| Crystal | Space group | System | Functional | Ionization energy [eV] |
|---|---|---|---|---|
| Fr2GeCN2O2 | R3, rhombohedral | (10-10)-oriented surface | ML-DFT-r2SCAN | 3.60 |